According to ML-HSE06, C11H6Br4 (P-1, No. 2) has an estimated VBM–CBM gap of 3.91 eV. According to ML-GW (G0W0 from r2SCAN), Ca3SiO5 (R3m, No. 160) has an estimated VBM–CBM gap of 5.76 eV.